Calculated results with some random noise added

[approximate HSE06 hybrid DFT] θ-alumina, V_O-F_O complex: transition level above valence band (+3/+1) = 2.69 eV
[approximate HSE06 hybrid DFT] cubic yttrium oxide, H_i-Hf_Y complex (remark: at or just beyond a band edge in HSE06): transition level above valence band (-1/-2) = 5.52 eV
[approximate HSE06 hybrid DFT] molybdenite (molybdenum disulfide) (P63/mmc, hexagonal), V_S-F_S complex (remark: F_S–v_S(+1) has its parts in two layers): transition level above valence band (+1/0) = 0.28 eV
[approximate HSE06 hybrid DFT] silicon, Cl_i-Te_Si complex (remark: Te_Si–Cl_i(+3) is lower with its parts further apart; at or just beyond a band edge in HSE06): transition level above valence band (+3/+1) = 0.05 eV
[approximate HSE06 hybrid DFT] IGZO (P2/m, monoclinic), O_i-O_i complex, ordered alloy phase (remark: O_i–O_i(-4) may not be converged; at or just beyond a band edge in HSE06): transition level above valence band (-2/-4) = 2.85 eV
[approximate HSE06 hybrid DFT] ferroelectric orthorhombic hafnium oxide, V_O-Ti_Hf complex: transition level above valence band (+2/+1) = 3.6 eV
[approximate HSE06 hybrid DFT] zinc-blende GaAs (F-43m), As on Ga's site next to Te on As's site (remark: at or just beyond a band edge in HSE06): transition level above valence band (+2/+1) = -0.3 eV
[approximate HSE06 hybrid DFT] 4H-SiC (P63mc), B on C's site next to interstitial H: transition level above valence band (0/-2) = 2.99 eV
[approximate HSE06 hybrid DFT] 2H-WSe2 (P63/mmc), Re on W's site next to a vacancy of Se: transition level above valence band (0/-1) = 1.11 eV
[approximate HSE06 hybrid DFT] wurtzite ZnO (P63mc), In on Zn's site next to a vacancy of Zn: transition level above valence band (0/-1) = 0.73 eV
[approximate HSE06 hybrid DFT] h-BN (P63/mmc), Mg on B's site: transition level above valence band (+1/0) = 0.98 eV
[approximate HSE06 hybrid DFT] HfZrO4 (Pc), W on Hf's site next to a vacancy of Zr, an ordered alloy (remark: a level of W_Hf–v_Zr may be missing): transition level above valence band (0/-2) = 1.95 eV